Machine-learning estimates, not calculations

## P63/mmc Hf3Al3C5(0001) on Pm-3m SrHg(100)
ML-estimated r2SCAN+rVV10 results
work of separation: 2.1 J/m²

## LaTaO₄(100) with a rhombohedral BaTiO₃(112̄0) overlayer
ML-estimated r2SCAN+rVV10 results
work of separation: 1.37 J/m²

## P63/mmc Pt2Si3(0001) on Pm-3m SrTiO3(100)
ML-estimated r2SCAN+rVV10 results
remark: this method failed a lab check: work of separation
work of separation: 1.42 J/m²

## Ti-ended 211 MAX-type Ti₂SnC(0001)/Sn(100) interface
ML-estimated r2SCAN+rVV10 results
remark: this method has passed no lab check, and failed one on pairs that react
work of separation: 3.44 J/m²